Every entry in this file is a machine-learned estimate of what the listed functional would return, not a calculated or measured result. Some random noise has been added.

The entry for the N_i–Au_i pair in monoclinic zirconium(IV) oxide (P2_1/c, #14) records the ML-HSE binding energy Eb (> 0 is attractive) for neutral defects as about 1.3 eV.
Going by ML-HSE, the E_b (> 0 is attractive) for neutral defects for a vacancy of O next to interstitial Nb in tetragonal SrTiO3 (I4/mcm) should be about 1.3 eV.
The ML-HSE number for the binding energy (positive if they attract) (between neutral defects) of Si_N-Taᵢ in 2H-AlN is 5.7 eV.
The predicted binding energy Eb (neutral defects, positive = bound) for an antimony–chlorine defect pair (Sb_P–Cl_i) in GaP, using ML-HSE, is -0.15 eV.
According to ML-HSE, the E_bind for neutral defects (isolated defects minus complex) for a Si substitutional on Se adjacent to a Cr interstitial in zinc monoselenide (ZnSe) equals 3.6 eV.
The ML-HSE pair binding energy (neutral pair from neutral constituents, positive = bound) for substitutional carbon on the silicon site neighboring an interstitial cobalt atom in hafnon (hafnium silicate) is 1.54 eV.
